Estimates, from a fitted model

# ML-estimated heat of formation [eV/atom]; ML-estimated highest zone-center phonon frequency [cm⁻¹]; ML-estimated melting temperature [kelvins]; ML-estimated atomic volume Ω [Å³]; ML-estimated Debye temperature [K]
Zn0.981Fe0.016Co0.0036Ni0.0004S (R3m, rhombohedral), -1.03 331 1814 19.8 340
YIn2, -0.56 184 1468 25 230
Zn3Ag2S, -0.27 248 892 17.4 230
LaHS, -1.78 816 1856 18.6 360
Ni2WIn, -0.05 215 1580 13.9 250
Li2RuF6 (P-3m1, trigonal), -2.55 637 884 10.9 400
RbFe(TeO4)2 (C2/m, monoclinic), -1.43 865 1259 14.9 330
SrBr2O6, -0.82 827 776 16.4 260